TiMgLi2O2 in C2, no. 5, temperature: 300 K / ML-r²SCAN / κ_lat without phonon-isotope scattering 9 W m-1 K-1
NbTaAg2O6 in P4/mmm, no. 123, temperature: 300 K / ML-r²SCAN / κ_lat without phonon-isotope scattering 4 W m-1 K-1
YAgRb2F6 in Fm-3m, no. 225, temperature: 300 / ML-r²SCAN / isotopically pure average lattice thermal conductivity at room temperature (r2SCAN, BTE) 0.7 W m-1 K-1
Cu3ZnO6H6Cl2 in P-3m1, no. 164, temperature: 300 K / ML-r2SCAN+rVV10 / κ_lat without phonon-isotope scattering 5 W m-1 K-1
BeGaAlSe4 in I-4, at 300 K / ML-r²SCAN / κ_lat without phonon-isotope scattering 14 W m-1 K-1
Mo2Ba3O9 in R-3m, no. 166, temperature: 300 K / ML-r²SCAN / κ_lat without phonon-isotope scattering 1.3 W m-1 K-1
VGaFe2O6 in R3, no. 146, temperature: 300 K / ML-r2SCAN+U / κ_lat without phonon-isotope scattering 8 W m-1 K-1
SrCa(CO3)2 in C2/c, at 300 K / ML-r²SCAN / κ_lat without phonon-isotope scattering 2.0 W m-1 K-1